# Properties predicted by machine learning for known or invented materials (not first-principles results)

## CuMn4Li3P4 (P-42m, tetragonal), magnesium substituting for lithium (Mg_Li), optimal growth conditions for forming the defect
ML-r2SCAN with HSE06 band edges results
remark: further charges may be stable
formation energy ΔE_f with the Fermi level at the center of the bandgap: 0.63 eV

## Ba8In8O19 (Cm), interstitial H, in the growth that favours it most
ML-r2SCAN with HSE06 band edges results
remark: further charges may be stable
formation energy ΔE_f with the Fermi level at the center of the bandgap: 0.12 eV

## Ca3Ge2As4 (P21/c, monoclinic), tellurium substituting for arsenic (Te_As), optimal growth conditions for forming the defect
ML-r2SCAN with HSE06 band edges results
remark: further charges may be stable
formation energy ΔE_f with the Fermi level at the center of the bandgap: 0.82 eV

## Mo2CrSc2O12 (Fmm2, orthorhombic), aluminum substituting for chromium (Al_Cr), optimal growth conditions for forming the defect
ML-r2SCAN with HSE06 band edges results
remark: further charges may be stable
formation energy ΔE_f with the Fermi level at the center of the bandgap: 2.47 eV

## CdHgKCl5 (C2/c, monoclinic), polonium substituting for chlorine (Po_Cl)
an ML model of the study of a defect (r2SCAN+rVV10, against HSE06's band edges) results
remark: further charges may be stable
mid-gap defect formation energy in the most favourable chemical-potential limit: 1.85 eV

## Ag2La2O2TeSe (P4mm, tetragonal), fluorine substituting for oxygen (F_O), optimal growth conditions for forming the defect
ML-r2SCAN with HSE06 band edges results
remark: further charges may be stable
formation energy ΔE_f with the Fermi level at the center of the bandgap: 0.54 eV

## In5Bi3S12 (C2/m, monoclinic), oxygen substituting for bismuth (O_Bi), optimal growth conditions for forming the defect
ML-r2SCAN with HSE06 band edges results
remark: further charges may be stable
formation energy ΔE_f with the Fermi level at the center of the bandgap: 1.70 eV

## AlNbO4 (Pbcn), interstitial Nb, in the growth that favours it most
ML-r2SCAN with HSE06 band edges results
remark: further charges may be stable
formation energy ΔE_f with the Fermi level at the center of the bandgap: -1.90 eV

## Si2AsPCl2 (P3), Se on Cl's site
an ML model of the study of a defect (r2SCAN+rVV10, against HSE06's band edges, with one trapped carrier's self-interaction removed) results
remark: further charges may be stable
mid-gap defect formation energy in the most favourable chemical-potential limit: 1.05 eV

## MgPtO3 (Pnma), interstitial Na
an ML model of the study of a defect (r2SCAN, against HSE06's band edges) results
remark: further charges may be stable
mid-gap defect formation energy in the most favourable chemical-potential limit: 4.91 eV

## Mo3Nb8OsO32 (P1, triclinic), vacancy on the oxygen sublattice (V_O), optimal growth conditions for forming the defect
ML-r2SCAN with HSE06 band edges results
remark: further charges may be stable
formation energy ΔE_f with the Fermi level at the center of the bandgap: 0.23 eV

## ZnNaPO4 (P21/c, monoclinic), fluorine substituting for oxygen (F_O), optimal growth conditions for forming the defect
ML-r2SCAN with HSE06 band edges results
remark: further charges may be stable
formation energy ΔE_f with the Fermi level at the center of the bandgap: 0.79 eV

## Sc2UO6 (P42/mnm), O vacancy, in the growth that favours it most
ML-r2SCAN with HSE06 band edges results
remark: further charges may be stable
formation energy ΔE_f with the Fermi level at the center of the bandgap: 0.70 eV

## MgSe2 (Pa-3, cubic), arsenic substituting for selenium (As_Se), optimal growth conditions for forming the defect
ML-r2SCAN with HSE06 band edges results
remark: further charges may be stable
formation energy ΔE_f with the Fermi level at the center of the bandgap: 1.57 eV

## Sc2Si2O7 (C2/m, monoclinic), carbon substituting for oxygen (C_O), optimal growth conditions for forming the defect
ML-r2SCAN with HSE06 band edges results
remark: further charges may be stable
formation energy ΔE_f with the Fermi level at the center of the bandgap: 3.92 eV

## ordered ZnSiSb0.5As1.5 (C2, monoclinic), gold substituting for zinc (Au_Zn), optimal growth conditions for forming the defect
ML-r2SCAN with HSE06 band edges results
remark: further charges may be stable
formation energy ΔE_f with the Fermi level at the center of the bandgap: 0.89 eV

## YSbSe3 (P21/m, monoclinic), tellurium substituting for antimony (Te_Sb), optimal growth conditions for forming the defect
ML-r2SCAN+rVV10 with HSE06 band edges results
remark: further charges may be stable
formation energy ΔE_f with the Fermi level at the center of the bandgap: 0.80 eV

## CuGaGeSiP4 (I-4), interstitial H
an ML model of the study of a defect (r2SCAN+rVV10, against HSE06's band edges) results
remark: further charges may be stable
mid-gap defect formation energy in the most favourable chemical-potential limit: 1.84 eV

## MgIn2SnAs4 (I-42m), Mg on In's site, in the growth that favours it most
ML-r2SCAN+rVV10 with HSE06 band edges results
remark: further charges may be stable
formation energy ΔE_f with the Fermi level at the center of the bandgap: 0.52 eV

## Tc7Nb11O52 (P1, triclinic), vacancy on the niobium sublattice (V_Nb), optimal growth conditions for forming the defect
ML-r2SCAN with HSE06 band edges results
remark: further charges may be stable
formation energy ΔE_f with the Fermi level at the center of the bandgap: 5.43 eV

## ordered ZrSe0.5S1.5 (C2/m, monoclinic), interstitial hydrogen atom (H_i), optimal growth conditions for forming the defect
ML-r2SCAN+rVV10 with HSE06 band edges results
remark: further charges may be stable
formation energy ΔE_f with the Fermi level at the center of the bandgap: 0.68 eV

## NbBaCsS4 (P-1, triclinic), vacancy on the niobium sublattice (V_Nb), optimal growth conditions for forming the defect
ML-r2SCAN+rVV10 with HSE06 band edges results
remark: further charges may be stable
formation energy ΔE_f with the Fermi level at the center of the bandgap: 1.57 eV

## PoO2 (Pbcn), Ge on Po's site, in the growth that favours it most
ML-r2SCAN with HSE06 band edges results
remark: further charges may be stable
formation energy ΔE_f with the Fermi level at the center of the bandgap: 1.77 eV

## ordered Sn0.125Ge0.875Te (R3m, rhombohedral), silver substituting for tin (Ag_Sn)
an ML model of the study of a defect (r2SCAN+rVV10, against HSE06's band edges) results
remark: further charges may be stable
mid-gap defect formation energy in the most favourable chemical-potential limit: -0.36 eV